Estimates from a network trained on simulations for known or invented materials (not first-principles results)

When the Pt₃Cr(110) surface (Fm3̄m) is calculated with ML-RPBE, the adsorption energy of COOH by RPBE is -0.71 eV. We ran ML-RPBE on the Ni₃Ga₄Zn₉Ge₃(010) surface (P2/c) and found that its adsorption energy of OH by RPBE is -0.18 eV. We ran ML-RPBE on the Sr₂Si(001) surface (Pnma) and found that its adsorption energy of H by RPBE is -0.18 eV. When the TlPt₄Pd₄(105) surface (I4/mmm) is calculated with ML-RPBE, the adsorption energy of C by RPBE is 1.84 eV. We ran ML-RPBE on the (010) surface of Pd3CuGe2 (Ibam) and found that its adsorption energy of H by RPBE is 0.12 eV. We ran ML-DFT-r2SCAN on the Cu₄Pt₅Pd(001) surface (C2) and found that its adsorption energy of H by r2SCAN is -0.62 eV. When the PtPd₃Ba₄(120) surface (Pmm2) is calculated with ML-RPBE, the adsorption energy of OH by RPBE is -1.23 eV. We ran an ML model of the study of adsorption in HSE06+D4 (starting from r²SCAN's structures) on the Be₂PO₃N(102̄) surface (P2₁/m) and found that its adsorption energy of CO by HSE06+D4 is -0.57 eV. When the MgCaSi(001) surface (P2₁/m) is calculated with an ML model of the study of adsorption in HSE06 (starting from r²SCAN's structures), the adsorption energy of S by HSE06 is -2.05 eV. We ran an ML model of the study of adsorption in HSE06+D4 (starting from r²SCAN's structures) on the Hf₄InN₃(101̄0) surface (P6₃/mmc) and found that its adsorption energy of N by HSE06+D4 is -1.72 eV. We ran ML-DFT-r2SCAN on the SbSiAs₄Te₃(011̄1) surface (P3̄) and found that its adsorption energy of N by r2SCAN is 0.83 eV. When the ordered Hg₀.₈Cd₀.₂Se(101) surface (I4̄) is calculated with ML-DFT-r2SCAN, the adsorption energy of S by r2SCAN is 0.74 eV. When the (311) surface of Ho3OsO7 (C2221) is calculated with an ML model of the study of adsorption in HSE06 (starting from r²SCAN+rVV10's structures), the adsorption energy of O by HSE06 is 1.26 eV. When the stannite CdCu₂GeTe₄(110) surface is calculated with an ML model of the study of adsorption in HSE06 (starting from r²SCAN's structures), the adsorption energy of S by HSE06 is 0.18 eV. When the Tl₂Cs₃GeTe₁₅(011̄2) surface (R32) is calculated with ML-RPBE, the adsorption energy of OOH by RPBE is 4.02 eV. We ran ML-RPBE on the MnUGe(101) surface (Pnma) and found that its adsorption energy of O by RPBE is -2.36 eV. When the InAuHo(112̄1) surface (P6̄2m) is calculated with ML-DFT-r2SCAN, the adsorption energy of CO by r2SCAN is -1.25 eV. We ran an ML model of the study of adsorption in HSE06 (starting from r²SCAN's structures) on the Sn₂NiLi₂(100) surface (I4₁/amd) and found that its adsorption energy of H by HSE06 is -0.42 eV. We ran ML-RPBE on the Al₄Cs₄Si₁₉(112̄0) surface (R3c) and found that its adsorption energy of N by RPBE is -0.66 eV. When the PtAg₈Zn₃Be₈(210) surface (P4/mbm) is calculated with ML-RPBE, the adsorption energy of Cl by RPBE is -1.52 eV. When the (112) surface of YScGa3 (Cmcm) is calculated with an ML model of the study of adsorption in HSE06 (starting from r²SCAN's structures), the adsorption energy of H by HSE06 is -0.62 eV. When the SnZnCu₆(0001) surface (R3̄m) is calculated with ML-DFT-r2SCAN, the adsorption energy of F by r2SCAN is -0.41 eV. When the Pt₇Ru₅(023) surface (Cm) is calculated with ML-DFT-r2SCAN, the adsorption energy of F by r2SCAN is -0.30 eV. We ran ML-RPBE on the In₄Ga₇CdTi₄(010) surface (Immm) and found that its adsorption energy of OH by RPBE is -0.62 eV.